Throughout this document, values are a machine-learned model's estimates of what the named functional would produce, not calculations or measurements. Some random noise has been added.

In this work, the association energy for neutral defects (> 0 is attractive) for a complex of Fe incorporated on the Si sublattice and a C interstitial (Fe<sub>Si</sub>–C<sub>i</sub>) in quartz (silica) (P3<sub>2</sub>21) at the ML-estimated HSE06 level is about 3.37 eV.
The ML-estimated HSE06 result for the binding energy (positive if they attract) (between neutral defects) of Ni on Ge's site next to Sb on Ge's site in zinc-blende SiGe (F-43m, an ordered alloy) is about 1.2 eV.
ML-estimated HSE06 predicts the incremental interstitial binding energy for the complex formed when an extra zirconium atom between lattice sites joins a monovacancy with two Si substituted in its first shell in diamond-cubic Ge (Fd-3m) (remark: all defects neutral) to be 3.0 eV.
The value we adopt for the ML-estimated HSE06 pairing energy (energy cost of separating the pair) for neutral defects of the Cl_O-Li_Be complex in wurtzite beryllium oxide is about 7.3 eV.
